Neural-network predictions

a bilayer of Os3TeCl7 was studied in ML-r²SCAN+rVV10 (remark: this method failed a lab check), where its W_sep equals 0.27 J m⁻².
a bilayer of Sb3Te4 was studied in ML-r²SCAN+rVV10 (remark: this method failed a lab check), where its W_sep equals 0.35 J m⁻².
a bilayer of CoFeTe3 was studied in ML-r²SCAN+rVV10 (remark: this method failed a lab check), where its W_sep equals 0.43 J m⁻².
Within ML-r²SCAN+rVV10, a bilayer of AlGaTe (remark: this method failed a lab check) is found to have a W_sep of 0.26 J m⁻².
a bilayer of ZnIn2Se4 was studied in ML-r²SCAN+rVV10 (remark: this method failed a lab check), where its W_sep equals 0.34 J m⁻².
bilayer Ti2SbTe2 was studied in ML-r²SCAN+rVV10 (remark: this method failed a lab check), where its W_sep equals 0.38 J m⁻².
a bilayer of MgC4N2H8O4 was studied in ML-r²SCAN+rVV10 (remark: this method failed a lab check), where its W_sep equals 0.43 J m⁻².
a bilayer of ThTe3 was studied in ML-r²SCAN+rVV10 (remark: this method failed a lab check), where its W_sep equals 0.29 J m⁻².